None of the values below was calculated or measured; each is a machine-learned estimate of what the named method would yield. Some random noise has been added.

Based on surrogate r2SCAN, the work of separation (relaxed separated slabs minus the joined interface, per unit area, with the impurity on its preferred side) for Ni(001) in contact with TiO2-ended SrTiO3(001) (cubic perovskite structure) across an interface containing 7.9 C atoms per square nanometre (remark: not checked against measurements) is estimated at 0.9 J/m2.
Here the interfacial work of separation (both surfaces relaxed, impurity retained by the one that binds it more strongly) for the Au(111)/SrO(001) (rock salt structure) junction incorporating Al at 0.28 monolayer coverage (remark: this method failed a lab check: a work of adhesion's change between two substrates) is given by surrogate r2SCAN+rVV10 as 1.6 J/m2.
Evaluating the relaxed separation work (lower of the values for leaving the impurity on the film or on the substrate) for Sc2O3(110) (bixbyite structure) coated with Fe(110), with Cl at a dose of 7.3e14 cm^-2 at the boundary (remark: not checked against measurements) with surrogate r2SCAN gives 0.20 J/m².
As for Y(0001) on YF3(010) (β-YF3 structure) with N at a dose of 1.2e15 cm^-2 between them (remark: not checked against measurements), the relaxed adhesion energy (work per area to split the interface, minimized over which surface keeps the impurity) with surrogate r2SCAN comes out at about 1.3 J/m².
We report the surrogate r2SCAN+rVV10 relaxed work of separation for Nb(110) on rock salt-type TiN(001) with Cl at a coverage of 2/3 ML where the two meet (remark: this method has passed no lab check, and failed one on pairs that react) as 0.7 J/m2.
